Compound & Space group & System & Method & Remark & Result \\
\hline
glassy Co-Ba-Y (44 at.% Ba and 6 at.% Y, balance Co) & - & - & ML-r²SCAN & a learned potential made the glass; the modulus is about 15% above a fully relaxed glass's & elastic modulus 24 GPa \\
Hf3CGe & Pm-3m & - & ML-r²SCAN & - & estimated energy band gap 0.0 eV \\
BiNb$_3$(PO$_4$)$_6$ & R3 & - & ML-r²SCAN & - & electronic contribution to the dielectric constant 3.4 \\
Y$_4$O$_3$(GaO$_3$)$_2$ & P2$_1$/c & evaluated at temperature T = 300 K & ML-r²SCAN & - & isotopically pure κ$_{ph}$ 2.5 W/m-K \\
In$_{0.25}$Al$_{0.125}$Ga$_{0.625}$As/InAs$_{1-x}$P$_x$ (x = 0.375) heterojunction (substrate: InP(001)) & - & - & ML-HSE06+SOC & this method failed a lab check & VBO (In$_{0.25}$Al$_{0.125}$Ga$_{0.625}$As relative to InAs$_{0.625}$P$_{0.375}$) 0.1 eV \\
ZnLaMnTaO$_6$ & P2$_1$ & - & ML-r2SCAN+U & - & E$_f$ -2.9 eV per atom \\
gold diantimonide/aluminum nitride (000$\bar{1}$) stack & - & - & ML-r²SCAN & - & interfacial energy per unit area (γ$_{int}$) 2.0 J/m² \\
LaScCrO$_6$ & Pc & - & ML-r²SCAN & - & E$_f$ -2.9 eV per atom \\
Cs$_2$TeH$_6$ & P4$_2$/mnm & - & ML-r2SCAN0 & without LO-TO splitting & highest optical phonon frequency at Γ 2478 cm⁻¹ \\
CsPt$_3$In$_4$Si$_2$ & P3m1 & - & ML-r2SCAN+rVV10 & - & incompressibility 54 GPa \\
amorphous Co73Cr12H15 & - & - & ML-r²SCAN & a learned potential made the glass; the modulus is about 15% above a fully relaxed glass's & elastic modulus 145 GPa \\
Hf$_2$NbInPPd$_2$ & P4mm & - & ML-r²SCAN & - & estimated energy band gap 0.0 eV \\